{"formula": "CuAl2Cr3S8", "sg": "Cc", "xc": "ML-r²SCAN and PBEsol+U", "maximum e_31,f [C/m2]": 0.10}
{"formula": "Ag3 Ga3 In2 P3 S2 Se3", "sg": "Cc, #9", "xc": "ML-DFT (r2SCAN)", "maximum e_31,f [C/m2]": 0.23}
{"formula": "La1 O2 P2 Y1 Zn2", "sg": "P4mm, #99", "xc": "ML-DFT (r2SCAN)", "maximum e_31,f [C/m2]": 1.2}
{"formula": "CaCu4O5", "sg": "P3m1", "xc": "ML-DFT (r2SCAN)", "maximum e_31,f [C/m2]": 0.4}
{"formula": "As2 O2 Sc1 Y1 Zn2", "sg": "P4mm, #99", "xc": "ML-DFT (r2SCAN)", "maximum e_31,f [C/m2]": 1.5}
{"formula": "F6 Mn1 Sr1 Zn1", "sg": "P312, #149", "xc": "ML-r²SCAN+U and HSE06", "maximum e_31,f [C/m2]": 0.13}
{"formula": "Pd1 Sn1 Ti1", "sg": "F-43m, #216", "xc": "ML-DFT (r2SCAN)", "maximum e_31,f [C/m2]": 0.27}
{"formula": "Ag1 In5 S4 Te4", "sg": "P-42m, #111", "xc": "ML-r²SCAN+rVV10 and r²SCAN", "maximum e_31,f [C/m2]": 0.25}
{"formula": "I4 O1 W1", "sg": "I4, #79", "xc": "ML-r²SCAN+rVV10 and r²SCAN", "maximum e_31,f [C/m2]": 0.5}
{"formula": "FeTa(P2O7)2", "sg": "Cc", "xc": "ML-r²SCAN+U and HSE06", "maximum e_31,f [C/m2]": 0.08}
{"formula": "Ra1 S7 Y4", "sg": "P-4, #81", "xc": "ML-DFT (r2SCAN)", "maximum e_31,f [C/m2]": 0.5}
{"formula": "Ni1 O6 Sc1 Te1", "sg": "P4₂nm, #102", "xc": "ML-r²SCAN+U and HSE06", "maximum e_31,f [C/m2]": 1.0}
{"formula": "Cs3SbO3", "sg": "P213", "xc": "ML-DFT (r2SCAN)", "maximum e_31,f [C/m2]": 0.06}
{"formula": "Ba4 O11 Zr4", "sg": "Pm, #6", "xc": "ML-DFT (r2SCAN)", "maximum e_31,f [C/m2]": 0.8}
{"formula": "As4 Bi1 O14 V1", "sg": "P1, #1", "xc": "ML-r²SCAN+U and HSE06", "maximum e_31,f [C/m2]": 0.9}
{"formula": "Cd4 Ni1 O5", "sg": "I-4, #82", "xc": "ML-DFT (r2SCAN)", "maximum e_31,f [C/m2]": 1.1}
{"formula": "O7 Re1 Y3", "sg": "C222₁, #20", "xc": "ML-r²SCAN and HSE06", "maximum e_31,f [C/m2]": 0.10}
{"formula": "Br3 Cd1 K1 O6", "sg": "R3, #146", "xc": "ML-DFT (r2SCAN)", "maximum e_31,f [C/m2]": 0.33}
{"formula": "Zn4Te3Se", "sg": "I-42m", "xc": "ML-r²SCAN+rVV10 and r²SCAN", "maximum e_31,f [C/m2]": 0.026}
{"formula": "Hf4 O33 Pt8 Sr8 V4", "sg": "Pm, #6", "xc": "ML-DFT (r2SCAN)", "maximum e_31,f [C/m2]": 0.6}
{"formula": "B3 O14 Si2 Sr3 Ta1", "sg": "P321, #150", "xc": "ML-DFT (r2SCAN)", "maximum e_31,f [C/m2]": 0.5}
{"formula": "Fe3 O7 V2", "sg": "Cmc2₁, #36", "xc": "ML-r²SCAN+U and HSE06", "maximum e_31,f [C/m2]": 1.3}
{"formula": "La1 Nb1 O6 Sr2", "sg": "R3, #146", "xc": "ML-DFT (r2SCAN)", "maximum e_31,f [C/m2]": 1.0}
{"formula": "HgLa4O7", "sg": "Pmn21", "xc": "ML-DFT (r2SCAN)", "maximum e_31,f [C/m2]": 0.7}